These calculated values have been blurred a little, so none is exact

Calculations on substitutional beryllium on the carbon sublattice paired with substitutional germanium on the carbon sublattice in diamond with approximate HSE06 yield a -1/-2 thermodynamic level (from VBM) of 3.81 eV.
Calculations on the nearest-neighbour configuration of the Ca-on-Ga substitution and a vacant N site in wurtzite GaN [P63mc] with approximate HSE06 yield a +2/+1 level relative to the VBM of 0.79 eV.
Calculations on a V_Sc vacancy in cubic Sc2O3 [Ia-3] with approximate HSE06 (remark: the host may rearrange around v_Sc(+1)) yield a +1/0 level, VBM-referenced of 0.85 eV.
With approximate HSE06, we obtain for B on Si's site next to F on O's site in hafnon, HfSiO4 a ε(0/-2) referenced to the valence band edge of 5.54 eV.
With approximate HSE06, we obtain for La on Hf's site next to Ta on Hf's site in Hf0.5Zr0.5O2 in hafnia's polar orthorhombic form, with Hf and Zr in alternate (001) planes (remark: some electrons of La_Hf–Ta_Hf(-4) may be the host's own; some electrons of La_Hf–Ta_Hf(-5) may be the host's own; La_Hf–Ta_Hf(-5) may not be converged) a -4/-5 charge-state transition energy above the VBM of 5.14 eV.
Calculations on the first-neighbour pair formed by substitutional F on the O site and the Al vacancy in rhombohedral perovskite LaAlO3 with approximate HSE06 (remark: the host may rearrange around F_O–v_Al(+2); the host may rearrange around F_O–v_Al(+1)) yield a ε(+2/+1) referenced to the valence band edge of 0.4 eV.
Calculations on one Nb atom in place of a host Hf atom as a nearest neighbour of the Sr_Hf substitutional defect in monoclinic HfO2 with approximate HSE06 yield a thermodynamic -1/-2 level above the valence band of 4.65 eV.
With approximate HSE06, we obtain for a single Si atom replacing B next to a vacancy left by a missing N atom in bulk hexagonal BN a +2/+1 level, VBM-referenced of 1.12 eV.